Neural-network predictions for possibly hypothetical materials

MnTeCl<sub>2</sub> in R-3m by ML-HSE06 => predicted band gap E<sub>g</sub> 0.65 eV
C<sub>30</sub>H<sub>37</sub>NO<sub>6</sub> in P1 by ML-r2SCAN+rVV10 => predicted band gap E<sub>g</sub> 3.41 eV
BeYSi<sub>2</sub> in C2/c, (22-1) surface plane by ML-r²SCAN => specific surface energy 1.12 J m⁻²
cubic NaF(100)/tetragonal Ba<sub>2</sub>TiSi<sub>2</sub>O<sub>8</sub>(100) by ML-r2SCAN+rVV10 with HSE06 band edges => barrier height for holes going from NaF to Ba<sub>2</sub>TiSi<sub>2</sub>O<sub>8</sub> -1.39 eV
CsLiSe in P4/nmm by ML-HSE06 => clamped-ion dielectric permittivity ε(∞) 3.95
Sr6P3N in R-3, P migration by the vacancy mechanism, charge: 3, path: the easiest by ML-HSE06 on a learned potential's paths => activation energy for migration 1.43 eV
GaN(10-10) contacted by TiRu by ML-r2SCAN with HSE06 band edges (remark: this method failed a lab check) => electron Schottky barrier 0.64 eV
Ga<sub>9</sub>Sb<sub>7</sub>Se<sub>9</sub> in R3 by ML-evGW0 => predicted band gap E<sub>g</sub> 1.78 eV
a-Si<sub>19.5</sub>Zn<sub>10.3</sub>Al<sub>8.4</sub>O<sub>61.8</sub> by ML-r2SCAN+rVV10 (remark: a learned potential made the glass) => E 78 GPa
hexagonal Zr<sub>2</sub>N<sub>2</sub>S(0001) with a hexagonal WC(10-11) overlayer by ML-r2SCAN+rVV10 with HSE06 band edges (remark: this method failed a lab check) => electron Schottky barrier -0.07 eV
YCu3Te3 in R-3 by ML-r²SCAN => clamped-ion dielectric permittivity ε(∞) 12.2
CuYCaS<sub>3</sub> in I4/mmm by ML-r²SCAN => predicted band gap E<sub>g</sub> 1.21 eV